| Formula | Symmetry | System | Functional | Remark | Result |
|---|---|---|---|---|---|
| tetragonal TeO2 | P41212, tetragonal | Te-site N | ML-r2SCAN with HSE06 band edges | further charges may be stable | transition level above valence band (0/-1) 1.3 eV |
| hexagonal beryllium telluride (BeTe) | P63mc, hexagonal | Be-site Zr | ML-r2SCAN with HSE06 band edges | further charges may be stable | transition level above valence band (+1/0) 1.4 eV |
| tetragonal Cs7RbH8I8F8 | I41md, tetragonal | - | ML-r2SCAN+rVV10 | - | estimated band gap 4.1 eV |
| orthorhombic lithium manganese iron oxide (LiMnFeO4) | Imma, orthorhombic | at T = 300 K | ML-r2SCAN+U | - | isotopically pure lattice thermal conductivity 19 W/(m K) |
| cubic AcHS | Pn-3, cubic | - | ML-GW (G0W0@r2SCAN) | - | estimated band gap 4.0 eV |
| Ni3BiS3 | P-4 | - | ML-r2SCAN meta-GGA | - | plasma frequency 2.1 eV |
| trigonal radium strontium nitride (Ra2SrN2) | P-3m1, trigonal | (0001) slab | ML-r2SCAN meta-GGA | - | work function 2.2 eV |
| triclinic In2AgSn2GeAs5Se2 | P-1, triclinic | temperature: 300 | ML-r2SCAN+rVV10 | - | mean lattice thermal conductivity with one isotope of each element at 300 K by the Boltzmann equation in r2SCAN 1.6 W/(m K) |